# Approximate values from a learned model for known or invented materials (not first-principles results)

We ran ML-r2SCAN on a neutral aluminum-site vacancy (V_{Al}) in Sc6Ga2Al (#71) (Al-rich) and found that its formation energy E_f is 2.6 eV.

We ran ML-r2SCAN on a neutral selenium-site vacancy (V_{Se}) in KPd2Se3 (#164) (Se-rich) and found that its formation energy E_f is 2.2 eV.

We ran ML-r2SCAN+U on a neutral oxygen-site vacancy (V_{O}) in TaSnO5 (#8) (O-rich) and found that its formation energy E_f is 0.1 eV.

We ran ML-r2SCAN on a neutral aluminum-site vacancy (V_{Al}) in TaNb2Al (#65) (Al-rich) and found that its formation energy E_f is 3.2 eV.

We ran ML-r2SCAN on a neutral tellurium-site vacancy (V_{Te}) in KBiTe2 (#227) (Te-rich) and found that its formation energy E_f is 2.2 eV.

We ran ML-r2SCAN on a neutral tin-site vacancy (V_{Sn}) in Ba2TiSn2O8 (#100) (Sn-rich) and found that its formation energy E_f is 8.8 eV.

When a neutral oxygen-site vacancy (V_{O}) in RuSiO4 (#109) (O-rich) is calculated with ML-r2SCAN, the formation energy E_f is 3.9 eV.

When a neutral Mn vacancy in Mn2Ag3 (P3m1) (Mn-rich) is calculated with ML-r2SCAN, the formation energy E_f is 0.9 eV.

When a neutral oxygen-site vacancy (V_{O}) in K14Pb17O24 (#1) (O-rich) is calculated with ML-r2SCAN, the formation energy E_f is 2.8 eV.

When a neutral silicon-site vacancy (V_{Si}) in Fe3Ga2Si3 (#122) (Si-rich) is calculated with ML-r2SCAN, the formation energy E_f is 1.6 eV.

We ran ML-r2SCAN on a neutral calcium-site vacancy (V_{Ca}) in CaPd7Te2 (#139) (Ca-rich) and found that its formation energy E_f is 3.8 eV.

We ran ML-r2SCAN+rVV10 on a neutral P vacancy in Mg3Sn2GeP6 (Pm) (P-rich) and found that its formation energy E_f is 1.8 eV.

When a neutral oxygen-site vacancy (V_{O}) in Hf7SiSe8O8 (#2) (O-rich) is calculated with ML-r2SCAN, the formation energy E_f is 5.8 eV.

When a neutral osmium-site vacancy (V_{Os}) in PaOsAl2 (#225) (Os-rich) is calculated with ML-r2SCAN, the formation energy E_f is 1.6 eV.

When a neutral oxygen-site vacancy (V_{O}) in Sr3Zr2O7 (#68) (O-rich) is calculated with ML-r2SCAN, the formation energy E_f is 6.7 eV.

When a neutral oxygen-site vacancy (V_{O}) in Ba3YbTa2O9 (#164) (O-rich) is calculated with ML-PBEsol, the formation energy E_f is 6.5 eV.

When a neutral rhodium-site vacancy (V_{Rh}) in TiRh8 (#139) (Rh-rich) is calculated with ML-r2SCAN, the formation energy E_f is 1.8 eV.

We ran ML-r2SCAN on a neutral nitrogen-site vacancy (v_{N}) in CoV2N3 (#166) (N-rich) and found that its formation energy E_f is 0.9 eV.

We ran ML-r2SCAN on a neutral iron-site vacancy (V_{Fe}) in CrFe3Rh12 (#123) (Fe-rich) and found that its formation energy E_f is 2.4 eV.

We ran ML-r2SCAN+rVV10 on a neutral magnesium-site vacancy (V_{Mg}) in Ag2MgSiTe4 (#121) (Mg-rich) and found that its formation energy E_f is 2.7 eV.

When a neutral chlorine-site vacancy (V_{Cl}) in CaLiBiCl (#115) (Cl-rich) is calculated with ML-r2SCAN+rVV10, the formation energy E_f is 4.5 eV.

When a neutral fluorine-site vacancy (V_{F}) in TlYF4 (#15) (F-rich) is calculated with ML-r2SCAN, the formation energy E_f is 6.1 eV.

When a neutral silver-site vacancy (V_{Ag}) in AgCd2AlS4 (#65) (Ag-rich) is calculated with ML-r2SCAN+rVV10, the formation energy E_f is 0.4 eV.

We ran ML-r2SCAN+rVV10 on a neutral Te vacancy in Ta6Te8Pt (P21212) (Te-rich) and found that its formation energy E_f is 3.0 eV.

We ran ML-r2SCAN on a neutral In vacancy in La3CoInS7 (P63) (In-rich) and found that its formation energy E_f is 3.4 eV.

We ran ML-r2SCAN on a neutral sulfur-site vacancy (V_{S}) in stannite Ag2ZnGeS4 (S-rich) and found that its formation energy E_f is 1.9 eV.

When a neutral thallium-site vacancy (V_{Tl}) in TlAuCd2S4 (#82) (Tl-rich) is calculated with ML-r2SCAN, the formation energy E_f is 2.5 eV.

When a neutral zirconium-site vacancy (V_{Zr}) in K2ZrCdSnTe4S4 (#74) (Zr-rich) is calculated with ML-r2SCAN+rVV10, the formation energy E_f is 6.6 eV.

We ran ML-r2SCAN+rVV10 on a neutral lithium-site vacancy (V_{Li}) in Li8PtTe6 (#148) (Li-rich) and found that its formation energy E_f is 2.1 eV.

When a neutral Ir vacancy in IrCo (Pnma) (Ir-rich) is calculated with ML-r2SCAN, the formation energy E_f is 1.6 eV.

We ran ML-r2SCAN on a neutral arsenic-site vacancy (v_{As}) in V4AlSi2As5 (#35) (As-rich) and found that its formation energy E_f is 2.3 eV.

We ran ML-r2SCAN+rVV10 on a neutral Sb vacancy in Rb3ZnSbSe (R3m) (Sb-rich) and found that its formation energy E_f is 2.8 eV.